Approximate values from a learned model for real and hypothetical materials (not simulated directly):

ML-DFT (r2SCAN) predicts that Hf–Sn–Mo–Ti metallic glass (83 at.% Hf, 6 at.% Sn, 6 at.% Mo and 5 at.% Ti) (remark: a learned potential made the glass) has a mass density ρm of 12.99 g/cc. ML-r2SCAN+rVV10 gives a-Si0.43Sn0.38In0.19Ox (remark: a learned potential made the glass) a mass density ρm of 4.70 g/cc. ML-r2SCAN+rVV10 predicts that a-Ti0.65Ta0.18Te0.17Ox (remark: a learned potential made the glass) has a mass density ρm of 5.08 g/cc. ML-DFT (r2SCAN) predicts that a-Nb–Co–B–P (44 at.% Nb, 4 at.% Co, 30 at.% B and 22 at.% P) (remark: a learned potential made the glass) has a mass density ρm of 6.71 g/cc. ML-r2SCAN+rVV10 predicts that a-Ta-Hf-O-N (cation ratio Ta:Hf = 82:18, N/(N+O) = 0.31) (remark: a learned potential made the glass) has a mass density ρm of 8.85 g/cc. ML-DFT (r2SCAN) predicts that Fe–Co–Ga–B metallic glass (60 at.% Fe, 25 at.% Co, 5 at.% Ga and 10 at.% B) (remark: a learned potential made the glass) has a mass density ρm of 7.81 g/cc. ML-DFT (r2SCAN) predicts that Ni–Fe–B metallic glass (38 at.% Ni, 36 at.% Fe and 26 at.% B) (remark: a learned potential made the glass) has a mass density ρm of 7.69 g/cc. ML-r2SCAN+rVV10 predicts that amorphous Al59Sr30Hf11 oxide (remark: a learned potential made the glass) has a mass density ρm of 4.28 g/cc. ML-r2SCAN+rVV10 gives a-Si0.61Sn0.28Ga0.11Ox (remark: a learned potential made the glass) a mass density ρm of 3.55 g/cc. ML-r2SCAN+rVV10 gives a-In0.3Si0.28Sn0.27Ge0.15Ox (remark: a learned potential made the glass) a mass density ρm of 5.11 g/cc. ML-r2SCAN+rVV10 gives amorphous tellurium tin oxide (Sn/(Te+Sn) = 0.12) (remark: a learned potential made the glass) a mass density ρm of 5.65 g/cc. ML-DFT (r2SCAN) gives W–Zn–Zr metallic glass (64 at.% W, 30 at.% Zn and 6 at.% Zr) (remark: a learned potential made the glass) a mass density ρm of 14.97 g/cc. ML-r2SCAN+rVV10 gives amorphous Si74Al26 oxynitride with 46% N (remark: a learned potential made the glass) a mass density ρm of 2.84 g/cc. ML-r2SCAN+rVV10 predicts that a-Nb0.52Ga0.48Ox (remark: a learned potential made the glass) has a mass density ρm of 4.55 g/cc. ML-r2SCAN+rVV10 predicts that a-Te0.7La0.3Ox (remark: a learned potential made the glass) has a mass density ρm of 5.59 g/cc. ML-r2SCAN+rVV10 predicts that amorphous Te90Ge10 oxide (remark: a learned potential made the glass) has a mass density ρm of 5.50 g/cc.